- niobium diselenide/gallium telluride monolayer contact: ML-r2SCAN+rVV10 with HSE06 band edges (remark: this method failed a lab check) electron Schottky barrier 1.68 eV
- Ba16BiP7O24N8 (Cm): ML-HSE06 predicted energy band gap 3.46 eV
- Cu2O3 (R-3): ML-r2SCAN+U predicted energy band gap 0.60 eV
- Fm-3m CaTe(100) on Pm-3m Ca3SnO(110): ML-r2SCAN+rVV10 with HSE06 band edges barrier height for holes going from the film to the substrate -2.47 eV
- (011)-oriented Nb2SrS4 surface (Pbcm): ML-r2SCAN+D4 surface energy σ 1.13 J m-2
- AlIn4GaAs6 (Pbcn), neutral As vacancy, As-rich: ML-r2SCAN formation energy E_f 2.63 eV
- Y5Pt3 (P4/ncc), (112) surface: ML-r2SCAN surface energy σ 1.15 J m-2
- TiSnO3 (R-3): ML-r2SCAN predicted energy band gap 1.44 eV
- Si16BC14N (P1), substitutional oxygen impurity at the nitrogen site (O_N): ML-HSE06 (remark: further charges may be stable) donor level (+/0) above Ev 1.95 eV
- Ga4Fe2Co (R-3m): ML-r2SCAN r2SCAN plasma frequency 3.25 eV
- MgCu2SiSe3S (Cm), substitutional terbium impurity at the magnesium site (Tb_Mg): ML-r2SCAN with HSE06 band edges (remark: further charges may be stable; 4f levels left out) acceptor level (0/−) above Ev 2.08 eV
- PtK2Se2 (Cmc2_1): ML-r2SCAN high-frequency dielectric constant ε∞ (r2SCAN) 5.68
- Mo(110) on LiF(001) (rock salt structure): ML-r2SCAN+rVV10 (remark: this method failed a lab check) W_sep 0.37 J m-2
- BaSi2O2N2 (Pbcn), V_Ba migration, ion charge: 2, path: the easiest: ML-HSE06 on a learned potential's paths barrier height for migration 0.77 eV
- H18C7I8O9 (P1): ML-r2SCAN+rVV10 average electron effective mass 2.31 m_e
- a-(SiO2)0.7(HfO2)0.3: ML-r2SCAN (remark: a learned potential made the glass) dielectric constant κ (static) 6.33